# Surrogate-model predictions for known or invented materials (not calculations)

La8Te10SeS in P-4m2
functional: ML-r2SCAN+rVV10
remark: without LO-TO splitting
highest optical phonon frequency at Γ: 199 cm⁻¹

KNaTeO3·3H2O in P31c
functional: ML-r²SCAN
remark: without LO-TO splitting
highest optical phonon frequency at Γ: 3466 cm⁻¹

K3BSi2O7 in P63/mmc
functional: ML-r²SCAN
remark: without LO-TO splitting
highest optical phonon frequency at Γ: 1282 cm⁻¹

GaTa(PO4)2(SO4) in Cc
functional: ML-r²SCAN
remark: without LO-TO splitting
highest optical phonon frequency at Γ: 1339 cm⁻¹

BaMgSe2O7 in P21/c
functional: ML-r2SCAN+D4
remark: without LO-TO splitting
highest optical phonon frequency at Γ: 913 cm⁻¹

NaLaPdO3 in P-1
functional: ML-r²SCAN
remark: without LO-TO splitting
highest optical phonon frequency at Γ: 624 cm⁻¹

Si3CS4 in R3
functional: ML-r2SCANh
remark: without LO-TO splitting
highest optical phonon frequency at Γ: 789 cm⁻¹

Cd2SnWSe6 in P21/c
functional: ML-r2SCAN+U
remark: without LO-TO splitting
highest optical phonon frequency at Γ: 245 cm⁻¹

Rb2SrCaC4O12 in C2/c
functional: ML-r²SCAN
remark: without LO-TO splitting
highest optical phonon frequency at Γ: 1559 cm⁻¹

Gd2Sc2Cr3S2O13 in P1
functional: ML-r2SCAN+rVV10
remark: without LO-TO splitting
highest optical phonon frequency at Γ: 904 cm⁻¹

Zr3NNi2 in Fd-3m
functional: ML-r²SCAN
remark: without LO-TO splitting
highest optical phonon frequency at Γ: 529 cm⁻¹

Y2HfS5 in Pnma
functional: ML-r²SCAN
remark: without LO-TO splitting
highest optical phonon frequency at Γ: 364 cm⁻¹